LaOF (space group No. 129), cobalt substitutional on lanthanum ($\mathrm{Co_{La}}$); ML-r2SCAN with HSE06 band edges (remark: further charges may be stable); transition level ε(1+/0) measured from the VBM 1.4 eV